LaCdAsSe [No. 186], neutral vacancy on the Se sublattice (V(Se)), Se-rich growth conditions by ML-r2SCAN+rVV10 => defect formation energy 4.0 eV
Cs2GeTeSe2 [No. 9], neutral vacancy on the Cs sublattice (V(Cs)), Cs-rich growth conditions by ML-r2SCAN+rVV10 => defect formation energy 3.7 eV
calcium orthogermanate [No. 14], neutral vacancy on the O sublattice (V(O)), O-rich growth conditions by ML-DFT-r2SCAN => defect formation energy 3.8 eV
CaY2Se2S2 [No. 10], neutral vacancy on the Se sublattice (V(Se)), Se-rich growth conditions by ML-DFT-r2SCAN => defect formation energy 4.8 eV
SrCaP2Se6 [No. 156], neutral vacancy on the Se sublattice (V(Se)), Se-rich growth conditions by ML-r2SCAN+rVV10 => defect formation energy 1.0 eV
lithium zirconium nitride [No. 137], neutral vacancy on the N sublattice (V(N)), N-rich growth conditions by ML-DFT-r2SCAN => defect formation energy 4.1 eV
Ag3SnAsS2O4 [No. 31], neutral vacancy on the Ag sublattice (V(Ag)), Ag-rich growth conditions by ML-r2SCAN+rVV10 => defect formation energy 0.7 eV
SnSO [P21/m], neutral O vacancy, O-rich by ML-r2SCAN+rVV10 => defect formation energy 3.4 eV
LaNi3Ga2 [No. 191], neutral vacancy on the Ni sublattice (V(Ni)), Ni-rich growth conditions by ML-DFT-r2SCAN => defect formation energy 1.0 eV
TiCrO5 [No. 29], neutral vacancy on the O sublattice (V(O)), O-rich growth conditions by ML-DFT-r2SCAN => defect formation energy 1.8 eV
Bi2O2(SO4) [C2/c], neutral Bi vacancy, Bi-rich by ML-DFT-r2SCAN => defect formation energy 6.1 eV
CuMnS4 [No. 14], neutral vacancy on the Cu sublattice (V(Cu)), Cu-rich growth conditions by ML-DFT-r2SCAN => defect formation energy 0.7 eV